ML-DFT-r2SCAN gives orthorhombic GdSbO3 (Pnma, #62) a B0 of 101 GPa.